# Values estimated by a neural network for real and hypothetical materials

formula & space group & case & theory & remark & result \\
\hline
SrN₂O₆(110) on Sc₂Te₃(001) & - & - & ML-r²SCAN+rVV10 & this method failed a lab check & separation work 0.4 J/m² \\
Ag(100)–1L-ZrSe₃ interface & - & - & ML-r²SCAN+rVV10 with HSE06 band edges & this method failed a lab check & n-type barrier height 0.3 eV \\
Sc2S3 & Pnma & - & ML-r2SCAN meta-GGA & - & estimated E_gap 1.0 eV \\
Al₃Cr₂Hf₂ & C2/m & (201) surface plane & ML-r²SCAN+rVV10 & - & work function φ 4.1 eV \\
CaCdS₂ & Pna2₁ & - & ML-r2SCAN meta-GGA & - & estimated E_gap 2.8 eV \\
monolayer GeS on Td-MoTe2 & - & - & ML-r²SCAN+rVV10 & - & Wad (unrelaxed) 0.3 J/m² \\
Ga₃Sc₇Te₂ & I4/mmm & (001) surface plane & ML-r2SCAN meta-GGA & - & work function φ 3.6 eV \\
S₄Tl₂Zn₃ & C222 & - & ML-r²SCAN+rVV10 & without LO-TO splitting & highest-frequency Γ mode without LO–TO splitting 340 cm-1 \\
CdDy₂Po₄ & Fd3̄m & (111) surface plane, from the bulk band edges & ML-HSE06 hybrid DFT & 4f levels left out & ionization potential (IP) 4.5 eV \\
a-Pr₀.₇Be₀.₃O₁.₃₅ on a GaN substrate & - & - & ML-r²SCAN with hybrid band edges & a learned potential made the glass; this method failed a lab check; 4f levels left out & conduction band offset Ec(Pr₀.₇Be₀.₃O₁.₃₅) − Ec(GaN) 1.6 eV \\
BaCaSrTe₃ & Immm & at T = 300 K & ML-r²SCAN+rVV10 & - & isotopically pure lattice thermal conductivity 4 W/(m K) \\
IrMo₃V₄ & P4/mmm & - & ML-r2SCAN meta-GGA & - & estimated E_gap 0.0 eV \\